Neural-network predictions for materials that may not exist (not calculations)

ML-r2SCAN with HSE06 band edges gives a Mo3Si/AlGaSb2 (001) Schottky contact (remark: this method failed a lab check) an n-type barrier height of 0.52 eV.
ML-r²SCAN predicts that tetragonal GaZr5Sb2 (I4/mcm, tetragonal) has a bulk elastic modulus of 120 GPa.
ML-r2SCAN+rVV10 with HSE06 band edges gives R-3m KErTe2(0001) on R-3m Ca2PI(0001), fit 2 (remark: 4f levels left out) a valence band lineup (KErTe2 measured from Ca2PI) of 2.00 eV.
ML-HSE predicts that amorphous Ge30S62Sb8 (remark: a learned potential made the glass) has an estimated E_g excluding tail states of 2.82 eV.
ML-r2SCAN and r2SCAN+rVV10 predicts that orthorhombic CdSr2AsN (Cmc21, orthorhombic) has a high-frequency dielectric constant of 8.3.
ML-r²SCAN predicts that RbSrSbO4 (Pnma) has a modulus of rigidity of 25.1 GPa.
ML-r²SCAN predicts that ScSn2TaO8 (I-4m2) has a m_e* of 0.50 m_e.
ML-r2SCAN+U and HSE06 predicts that tetragonal Ni2Cs3F7 (I4/mmm, tetragonal) has a high-frequency dielectric constant of 2.41.
ML-r²SCAN gives tetragonal ZnCoFeTi (P42/mmc, tetragonal) a plasma frequency of 3.17 eV.
ML-r2SCAN+rVV10 predicts that a Pd (111)/TaC (110) stack (remark: this method failed a lab check) has a work of interfacial separation per unit area of 4.57 J m⁻².
ML-r2SCAN with HSE06 band edges predicts that Be at the Al position in tetragonal Al2GeSe (I-42d, tetragonal) (remark: further charges may be stable) has a trap level E_t − E_v (0/1-) of 0.53 eV.
ML-r²SCAN gives CuFe4GeS8 (P-4) an estimated VBM–CBM gap of 0.00 eV.
ML-r2SCAN+rVV10 with HSE06 band edges predicts that an Os (0001)/BeO (10−10) stack has an n-type barrier height of 5.64 eV.
ML-r²SCAN gives monoclinic Nb25S48 (Cm, monoclinic) an estimated VBM–CBM gap of 0.00 eV.
ML-r²SCAN predicts that a neutral vanadium monovacancy in cubic V4AlSe8 (F-43m, cubic) (V-rich) has a formation energy E_f of 3.10 eV.
ML-r2SCAN with HSE06 band edges predicts that Cu on O's site in BaLa2PdO5 (P4/mbm) (remark: further charges may be stable) has a trap level E_t − E_v (0/1-) of 2.58 eV.
ML-r2SCAN and HSE06 gives monoclinic PdFeF5 (C2/c, monoclinic) a high-frequency dielectric constant of 2.89.
ML-r2SCAN with HSE06 band edges gives YPd3 on 4H-SiC(000-1) (remark: this method failed a lab check) an n-type barrier height of 1.48 eV.
ML-r2SCAN+U and HSE06 gives monoclinic VPO4Cl (C2/c, monoclinic) an ε_s of 12.2.
ML-r2SCAN+rVV10 with HSE06 band edges gives S at the F position in orthorhombic ZrInF5 (Cmce, orthorhombic) (remark: further charges may be stable) a trap level E_t − E_v (0/1-) of 1.37 eV.
ML-HSE predicts that a H interstitial in monoclinic RbBSe3 (P21/c, monoclinic) (remark: further charges may be stable) has a trap level E_t − E_v (1+/0) of 0.75 eV.
ML-r2SCAN+rVV10 gives Mo(110) on VSi2(0001) (C40 structure) (remark: this method failed a lab check) a work of interfacial separation per unit area of 4.93 J m⁻².
ML-HSE predicts that monoclinic Pd8SiSb2 (Pm, monoclinic) has an estimated VBM–CBM gap of 0.00 eV.
ML-HSE gives F at the S position in cubic lead sulphide (Fm-3m, cubic) (remark: further charges may be stable) a trap level E_t − E_v (1+/0) of 0.76 eV.